# Learned estimates of DFT results

## Y6Ge2C (P21/c), (010) surface
ML-r2SCAN results
work function: 2.82 eV

## monoclinic Au5 Pd4 Zn2 (No. 10), interstitial palladium diffusion, path: the easiest
ML-r2SCAN on a learned potential's paths results
migration barrier: 0.44 eV